Surrogate-model predictions

monoclinic HfO2 (P21/c), Al on Hf's site next to Te on O's site
functional: surrogate HSE06
remark: shallow levels aren't counted
ε(+3/+1) − E_v: 1.86 eV